Estimates, from a fitted model

# ML-estimated electrical resistivity [microhm-centimetres]; ML-estimated θ_D [kelvin]; ML-estimated volume modulus [GPa]; ML-estimated ΔH_f [eV/atom]; ML-estimated average volume per atom [Å³/atom]
V₂SeC: 88 450 170 -0.65 12.51
intermetallic Ti₂Fe: 58 430 140 -0.16 14.82
intermetallic Zr₇Sn₃ (space group P2₁/m): 100 300 110 -0.64 22.2
Tm(CoAs)2: 81 330 110 -0.73 15.50
intermetallic Rh₀.₃₈₈Pd₀.₅₈₂Nd₂: 158 160 54 -0.57 27.1
rubidium tantalum selenide RbTa₂Se₂: 143 180 43 -0.9 24.2
zirconium gallium carbide Zr₂GaC: 38.1 470 140 -0.9 16.67
LuCo₂F₂C (space group I4/mmm): 90 340 130 -1.7 11.92
intermetallic Ta₀.₈Mo₀.₂ (space group Im-3m): 19.7 280 200 -0.09 17.56
Co0.92Fe0.08Cr2Te4: 619 210 45 -0.32 22.6
MnPtO₀.₀₅Si₀.₉₅ (space group Pnma): 172 310 150 -0.62 14.37
LuRh2Sn: 22.6 290 160 -0.9 17.15
intermetallic Sr₂Ni₂Cd: 29.3 220 46 -0.14 24.5
NdAl₄P₂Au: 59 340 90 -0.73 19.46
vanadium indium carbide V₂InC: 37.0 480 170 -0.38 13.27
intermetallic BaNi₅: 30.8 320 110 -0.07 15.07
Ge₃W₂: 78 430 200 -0.01 15.22
LaAl1.7Si0.3: 86 360 72 -0.60 23.5
intermetallic BaRh: 61 140 43 -0.25 29.7
titanium indium tungsten carbide TiInWC: 41.9 390 180 -0.42 14.44
hafnium molybdenum arsenide HfMoAs: 174 360 190 -0.75 16.79
rubidium copper selenide RbCu₄Se₃: 174 190 42 -0.45 20.4
NbSeGe: 169 340 90 -0.71 18.21
intermetallic SrAuIn: 43.0 190 56 -0.63 26.1